# Values estimated by a neural network for real and hypothetical materials (not calculations)

We ran ML-PBEsol on Zr2GaSi (Amm2) and found that its states at Fermi level is 0.464 per eV per atom.